Estimates, from a fitted model

compound | ML-estimated Debye temperature θ_D [kelvin]
Al0.96Ga0.04 (Fm-3m) = 430
Na2MnH2OF5 = 350
Sr2Fe0.65Ni0.35TeO6 = 420
LaPt2NO3 = 290
SrNi3 = 290
YB2Ni3 = 550
Na2Pt3B = 240
NiRuGe (Ima2) = 340
SrIrIn4Si2 (P4/mmm) = 250
RbInO2 = 360
FeCu1.9Pd0.1Si2 (I4/mmm) = 430
SmGaGe = 340
Hf2.36Ni2Sn0.64 (P42/mnm) = 290
Y5Al3 = 300
Ni6MgGe = 410
Ti2SnRh = 320
Ta1.61Mn1.39 = 360
Ga4FeRh2 = 350
Cs2Cd2S3O12 = 260
BMnY = 390
NiSbO = 340
K3P5Te4H8O24 = 310
pyrochlore Dy2Pt2O7 = 410
Al4Te2Pt3 (P31m) = 240